* AlRh6Mn5(100) (Immm): ML-r2SCAN meta-GGA work function 4.54 eV
* LaSrO2F(101) (Pnma): ML-r2SCAN meta-GGA surface energy 0.65 J m⁻²
* Bi12TiO20 (I23): ML-r2SCAN meta-GGA ε∞ (r2SCAN) 5.69
* TiSr2OF6 (Cc), H_i center: ML-r2SCAN with HSE06 band edges (remark: further charges may be stable) donor level (+1/0) above Ev 4.29 eV